Pt3Cu5 (P4/mmm, No. 123) by ML-r2SCAN → ωp 6.45 eV
Ti13Ta4Hf2CN12 (P4/mmm, No. 123) by ML-r2SCAN → ωp 4.75 eV
GaIn5Si7 (C2, No. 5) by ML-r2SCAN → ωp 2.89 eV
Y2Fe2Ge4Ir4Rh3 (Amm2, No. 38) by ML-r2SCAN → ωp 2.26 eV